| formula | symmetry | case | functional | Em [eV] |
|---|---|---|---|---|
| TiSe3O8 | No. 206 | O hopping between interstitial positions, ion charge: 2, path: the easiest | ML-r2SCAN on a learned potential's paths | 0.71 |
| AlTiNS2 | No. 8 | N diffusion via vacancies, path: the easiest | ML-r2SCAN on a learned potential's paths | 1.65 |
| LaSbO4 | No. 14 | O diffusion via vacancies, ion charge: -2, path: the easiest | ML-HSE06 on a learned potential's paths | 0.65 |
| Cd4Se3S | No. 215 | S hopping between interstitial positions, path: the easiest | ML-HSE06 on a learned potential's paths | 0.56 |
| LiTi2FeSbO7 | P-1 | Li migration by the interstitial mechanism, charge: 1, path: the easiest | ML-r2SCAN+U on a learned potential's paths | 0.56 |
| AgInS2 | No. 122 | Ag diffusion via vacancies, ion charge: 1, path: the easiest | ML-r2SCAN on a learned potential's paths | 0.61 |
| PtO2 | No. 15 | Pt diffusion via vacancies, ion charge: 2, path: the easiest | ML-r2SCAN on a learned potential's paths | 2.77 |
| Li2InBiTe4 | I-42m | Li migration by the interstitial mechanism, charge: 1, path: the easiest | ML-r2SCAN+rVV10 on a learned potential's paths | 0.34 |
| SnTl3 | Pm-3m | Tl migration by the vacancy mechanism, path: the easiest | ML-r2SCAN on a learned potential's paths | 0.18 |
| ScTi2Mg4 | No. 139 | Mg diffusion via vacancies, path: the easiest | ML-r2SCAN on a learned potential's paths | 0.35 |
| Cu4O3(O2) | No. 115 | O diffusion via vacancies, path: the easiest | ML-r2SCAN on a learned potential's paths | 0.90 |
| Ba2Ca3O5 | No. 12 | O hopping between interstitial positions, ion charge: 2, path: the easiest | ML-HSE06 on a learned potential's paths | 0.74 |